Approximate values from a learned model for materials that may not exist (not calculations)

Calculations on Hf2LaRh4Sn3 (P-4m2) with ML-DFT (r2SCAN) yield a spectral extent of optical hyperbolicity of 0.000 eV.